Compound  Space group  Theory  Static dielectric constant
MgCa₂As₂  Cmc2₁, #36  ML-DFT-r2SCAN  15
PtNa₂O₃  C2/m, #12  ML-DFT-r2SCAN  9
AuSbS₃  P4̄c2, #116  ML-r2SCAN+rVV10  15
SnGa₄Sb₂Se  I4̄2m, #121  ML-r2SCAN and r2SCAN+rVV10  18
Ag₂TeOS₂  Cc, #9  ML-r2SCAN and r2SCAN+rVV10  15
HgC₁₂N₆H₈Br₂  P1̄, #2  ML-DFT-r2SCAN  5.3
RhDyCa₃O₆  R3̄c, #167  ML-r2SCAN+U and HSE06  16
Li₂B₈PbO₁₅  Pm, #6  ML-DFT-r2SCAN  7